VNi2Rh2 (C2/m) | ML-r²SCAN | C_abs/V of a small sphere in water (400–700 nm) 7.5 μm²/μm³
YLaNi (Cmcm) | ML-r2SCAN+rVV10 | C66 18 GPa